Machine-learning estimates for possibly hypothetical materials:

Calculations on HoSb2O6 (P-31m, trigonal) with ML-r2SCAN meta-GGA yield a plasma frequency of 2.28 eV. With ML-r2SCAN meta-GGA, we obtain for Ti4Al2Cu4Pd9O2 (C2/m, monoclinic) a plasma frequency of 2.66 eV. With ML-r2SCAN+rVV10, we obtain for Bi3TaSe2 (C2/c, monoclinic) a plasma frequency of 4.05 eV. With ML-r2SCAN meta-GGA, we obtain for Zr2Ta3TiB4 (Cmcm) a plasma frequency of 3.80 eV. With ML-r2SCAN meta-GGA, we obtain for Pd2NiBi (P4/mmm, tetragonal) a plasma frequency of 4.10 eV. With ML-r2SCAN meta-GGA, we obtain for CaMgAgIn (F-43m, cubic) a plasma frequency of 5.80 eV. Calculations on UAlTlNiTe4 (R3m, rhombohedral) with ML-r2SCAN, from the Fermi surface yield a mean plasma frequency of 1.03 eV. Calculations on In5Sb (P-62m, hexagonal) with ML-r2SCAN+rVV10 yield a plasma frequency of 7.70 eV. Calculations on Rh2Pt (Immm, orthorhombic) with ML-r2SCAN meta-GGA yield a plasma frequency of 8.24 eV. Calculations on Ta3Te4Se2 (Cm, monoclinic) with ML-r2SCAN+rVV10 yield a plasma frequency of 1.83 eV. With ML-r2SCAN meta-GGA, we obtain for La8Al4Zn3Au9 (Cmmm, orthorhombic) a plasma frequency of 2.71 eV. With ML-r2SCAN meta-GGA, we obtain for La12Co5Sn (Immm, orthorhombic) a plasma frequency of 1.82 eV.